ML-r²SCAN+rVV10 gives CuPd(110)/OsB2(210) (remark: this method failed a lab check) an ideal work of separation (W_sep) of 3.37 J/m2. ML-r²SCAN+rVV10 gives Ga(010)/Nb2O5(100) (remark: this method failed a lab check) an ideal work of separation (W_sep) of 0.80 J/m2. ML-r²SCAN+rVV10 predicts that Hf(0001)/PdSi(111) (remark: this method failed a lab check) has an ideal work of separation (W_sep) of 3.96 J/m2. ML-r²SCAN+rVV10 predicts that Ag(111)/YAlO3(001) (remark: this method failed a lab check) has an ideal work of separation (W_sep) of 0.86 J/m2. ML-r²SCAN+rVV10 gives Ag(111)/Sc-terminated ScB2(11−21) (remark: this method failed a lab check) an ideal work of separation (W_sep) of 1.88 J/m2. ML-r²SCAN+rVV10 predicts that Ag(001)/PtSi(210) (remark: this method failed a lab check) has an ideal work of separation (W_sep) of 2.10 J/m2. ML-r²SCAN+rVV10 gives K(110)/B-terminated ScB2(11−21) (remark: this method failed a lab check) an ideal work of separation (W_sep) of 1.38 J/m2. ML-r²SCAN+rVV10 predicts that Pb(111) on LaInO3(001) (orthorhombic perovskite structure) (remark: this method failed a lab check) has an ideal work of separation (W_sep) of 0.69 J/m2.